Output of a DFT surrogate:

Calculations on Ca8VPt2 (space group Cm) with ML-r2SCAN yield a resistivity times mean free path along best axis of 35.8 ×10⁻¹⁶ Ω m².
With ML-r2SCAN+rVV10, we obtain for Y5NbHgBi4Se4 (space group Cmme) a resistivity times mean free path along best axis of 25.5 ×10⁻¹⁶ Ω m².
Calculations on MgZn5La8 (space group I-4) with ML-r2SCAN yield a resistivity times mean free path along best axis of 33.6 ×10⁻¹⁶ Ω m².
Calculations on Ti10V3Cu6HgS26 (space group R-3m) with ML-r2SCAN yield a resistivity times mean free path along best axis of 49.6 ×10⁻¹⁶ Ω m².
With ML-r2SCAN+rVV10, we obtain for Ba2AlBi4 (space group I4/mmm) a resistivity times mean free path along best axis of 13.5 ×10⁻¹⁶ Ω m².
With ML-r2SCAN+rVV10, we obtain for Sc9Nb2CoTe12Se6 (space group Pc) a resistivity times mean free path along best axis of 87 ×10⁻¹⁶ Ω m².
With ML-r2SCAN, we obtain for Zr3CoGa2 (space group Cmmm) a resistivity times mean free path along best axis of 22.5 ×10⁻¹⁶ Ω m².
Calculations on Sc5RhAu4 (space group P4/mmm) with ML-r2SCAN yield a resistivity times mean free path along best axis of 9.4 ×10⁻¹⁶ Ω m².